Estimates, from a fitted model

ML-estimated bulk modulus K [GPa]:
Al0.2Fe2.8N1.1, 184
Ce0.15La0.85, 25.1
Ni2.992O3.98N0.02, 172
Tm3GdO6, 149
As4Ir2S9, 36.0
VNO, 119
Rh2C (#194), 249
YRbSeO, 56